Estimates for ideal, clean interfaces

| Compound | Functional | Remark | Work per unit area to separate the interface into two free surfaces [J/m²] |
|---|---|---|---|
| Pm-3m PrMg(100) on Pm-3m KMgF3(100) | surrogate r2SCAN+rVV10 | this method failed a lab check: work of separation | 1.31 |
| ZrW2 (110) (Fd-3m)/Nb4AlC3 (0001) (P63/mmc) interface | surrogate r2SCAN+rVV10 | - | 4.65 |
| Hf5Si3 (10-11) (P63/mcm)/Co2MnSi (110) (Fm-3m) interface | surrogate r2SCAN+rVV10 | - | 3.5 |
| Er (0001) (P63/mmc)/YNiSb (110) (F-43m) interface | surrogate r2SCAN+rVV10 | this method failed a lab check: work of separation | 2.42 |